Calculated results with some random noise added

monoclinic HfO<sub>2</sub> (P2<sub>1</sub>/c), H interstitial defect complexed with a H interstitial defect / approximate hybrid DFT (HSE06) / transition level above valence band (+2/0): 3.27 eV